compound; space group; case; method; remark; result
Zr6GaC4; Cmcm; -; ML-r²SCAN, quasi-harmonic to first order; -; mean linear thermal expansion coefficient at room temperature from r2SCAN 6 ppm/°C
CaCu4Au; P-6m2; -; ML-r2SCAN; -; rigidity modulus 42 GPa
amorphous Si72La23Sr5 oxynitride with 34% N; -; -; ML-r2SCAN; a learned potential made the glass; predicted gap with tail states 3.3 eV
Mn2Sc2S5; P2/m; S vacancy; ML-DD-RSH-CAM; further charges may be stable; (-/0) defect level above the top of the valence band 2.3 eV
Ba2GeSe5Tl2; I4/m, no. 87; -; an ML model of a calculation of effective masses (r²SCAN on HSE06's structure, without spin-orbit coupling); -; avg. mh* 0.6 m_0
amorphous As32Ge17Si8Te43; -; -; an ML model of a learned potential; -; specific mass 4.9 g/cm3
La (lanthanum metal); P63/mmc, no. 194; isolated S solute atom; ML-r2SCAN; -; heat of solution with respect to the pure elemental solute -2.7 eV
amorphous Bi0.38In0.17Te0.45; -; -; ML-r²SCAN+rVV10; a learned potential made the glass; gravimetric density 6.7 g/cm3
Ga2La3Zn; P4/mmm, no. 123; -; ML-r2SCAN; -; room-temperature resistivity 84 uOhm cm
ZrC on diamond(100); -; -; ML-r2SCAN; -; interface energy per unit area 4.4 J/m2
amorphous Sn0.71Si0.19Zr0.1O2; -; -; ML-r²SCAN+rVV10; a learned potential made the glass; formation energy -2.1 eV per atom
amorphous Bi0.78W0.22O1.83; -; -; ML-r2SCAN; a learned potential made the glass; static dielectric constant ε0 25